Estimates, from a fitted model

Columns: ML-estimated static permittivity; ML-estimated Debye temperature Θ_D [kelvin]; ML-estimated band gap [eV]
Si3SnO8 | 6.7, 586, 5.88
AgTa0.3Nb0.7O3 | 314, 371, 2.76
SiH2O3 | 4.27, 446, 8.06
Ti0.52MgSn0.48O3 | 15.8, 618, 3.95
Ho2Cs6Yb2S7O26 | 7.7, 262, 3.29
Mg3Nb2O8 | 11.6, 575, 4.68
KBi(SO4)2 | 18.2, 309, 4.07
OBr [F-43m] | 4.45, 134, 3.40
Ca4OI6 [P63mc] | 8.2, 153, 5.11
La2Ti2TeP2O15 | 14.7, 425, 3.44
Na3LiTeO5 | 9.7, 463, 3.83
DyFeS3 | 20.2, 303, 0.80
TlCo(SO4)2 | 7.9, 329, 3.80
KScB2O5 | 7.9, 507, 5.55
Mg0.1TiPb0.9O3 | 95, 323, 3.70
Ca0.25Sr0.75MnO3 | 40.6, 540, 1.78
Sr2Zn1.99Ni0.01Sb2O | 20.0, 240, 0.94
Sr3MgSb2O9 [P-3m1] | 16.6, 470, 4.27
Tb4Si2Se3O7 [I41/amd] | 14.0, 355, 3.06
Ba2YbNbCe0.0171V0.0009O6.04 | 34.5, 401, 3.86
RbTa2NdO7 | 41.7, 359, 3.89
Sr2LaGaO5 | 19.7, 411, 4.97
Dy2CuO4 | 16.5, 382, 1.60
NaInSi2P2O11 | 6.7, 532, 5.68
Ce0.036MgGe2Ba1.92Nd0.04Nb0.004O7 | 8.8, 375, 5.12
CeScTeO5 | 17.0, 366, 2.75
MgSi0.2Ge0.8O3 | 9.4, 659, 5.82
CsScNb2O7 | 31.1, 362, 3.84
Ba2PrVO6 | 21.0, 324, 3.02
BaPbAs2O7 | 15.3, 287, 3.92
Ba0.9Sr2.1CoNb2O9 | 32.5, 446, 2.35
Al2NiS4 | 9.5, 346, 1.55